Estimated by a model fitted to DFT

At the surrogate HSE06 level, a Mn atom occupying an Al site paired with Ti substituting for Al in 2H-AlN (remark: shallow levels aren't counted) shows a E_C − ε(+2/+1) of 4.86 eV.

At the ML-predicted HSE06 level, a complex of an extra O atom between lattice sites and the O_Si substitutional defect at nearest-neighbour separation in diamond cubic Si (remark: shallow levels aren't counted) shows a +2/+1 transition level relative to the CBM (downward) of 0.98 eV.

According to ML-HSE06, Y on the Ga sublattice adjacent to the H_i defect in wurtzite GaN (remark: shallow levels aren't counted) has a +1/-1 level below the conduction band minimum of 0.37 eV.

According to ML-HSE06, a Hf_Sc substitution paired with Sb in place of one Sc atom in bixbyite Sc2O3 (remark: shallow levels aren't counted) has an energy of the -1/-3 transition below the conduction band bottom of 0.21 eV.

At the ML-HSE06 level, Te on N's site next to interstitial Na in β-Si3N4 (remark: shallow levels aren't counted) shows a depth of the +2/0 level below the CBM of 2.16 eV.

According to ML-estimated HSE06, the Ti_Ga-F_i complex in β-Ga2O3 (remark: shallow levels aren't counted) has a +1/0 thermodynamic level below the CBM of 3.4 eV.

At the surrogate HSE06 level, Cl at an O site next to a Nb_Si substitution in Si2N2O (Cmc21) (remark: shallow levels aren't counted) shows a +2/+1 transition level relative to the CBM (downward) of 4.39 eV.

According to ML-HSE06, a complex of a Sc_Si substitution and interstitial N in α-quartz SiO2 (remark: shallow levels aren't counted) has a CBM-referenced depth of ε(-1/-2) of 2.58 eV.

According to ML-estimated HSE06, P occupying one O site paired with Ag on the Ti sublattice at nearest-neighbour distance in rutile TiO2 (P42/mnm) (remark: shallow levels aren't counted) has a transition level below conduction band (-2/-3) of 0.91 eV.

At the ML-HSE06 level, the Lu_Hf-Hf_i pair in polar orthorhombic HfO2 (remark: shallow levels aren't counted) shows a ε(+2/+1) measured down from the conduction band edge of 2.08 eV.

According to ML-predicted HSE06, a nearest-neighbor pair of W on the Zr site and Cl replacing an O atom in monoclinic ZrO2 (remark: shallow levels aren't counted) has a depth of the -2/-3 level below the CBM of 0.04 eV.

At the surrogate HSE06 level, Ag in place of one Al atom next to a N atom occupying an O site in alpha-Al2O3 (R-3c) (remark: shallow levels aren't counted) shows a transition level below conduction band (+1/-1) of 5.93 eV.

At the ML-HSE06 level, a single In atom replacing Zn with C on the O sublattice as its nearest neighbour in wurtzite ZnO (remark: shallow levels aren't counted) shows a E_C − ε(+3/+1) of 2.23 eV.

At the estimated HSE06 level, Be on the Si sublattice and the Co_i defect on neighbouring sites in 4H-SiC (P63mc) (remark: shallow levels aren't counted) shows a E_C − ε(+1/0) of 2.51 eV.